# Surrogate-model predictions for real and hypothetical materials (not first-principles results)

Compound, Space group, Method, Imaginary part of the interband dielectric function at 0.75 eV
Y3Pd3Au8, C2/m, ML-DFT (r2SCAN), 51